{"formula": "Ca2 Ga1 Pt1", "sg": "P4/mmm, no. 123", "xc": "ML-r²SCAN+rVV10", "enthalpy of formation [eV atom⁻¹]": -0.7}
{"formula": "Nb2 O7 Ti1", "sg": "P1̄, no. 2", "case": "(001) surface", "xc": "ML-r²SCAN", "E_vac − E_VBM [eV]": 7.9}
{"formula": "β-(Al₀.₃₇₅Ga₀.₆₂₅)₂O₃/β-(Al₀.₇₅In₀.₂₅)₂O₃ interface on a (010) β-Al₀.₅In₀.₂₅Ga₁.₂₅O₃ substrate", "xc": "an ML model of a dielectric-dependent hybrid+SOC", "remark": "this method failed a lab check", "conduction band offset (β-Al₁.₅In₀.₅O₃ relative to β-Al₀.₇₅Ga₁.₂₅O₃) [eV]": 0.1}
{"formula": "amorphous Te₀.₄₈Se₀.₃₆Bi₀.₁₆", "xc": "ML-r²SCAN+rVV10", "remark": "a learned potential made the glass", "ρ [g/cm³]": 5.7}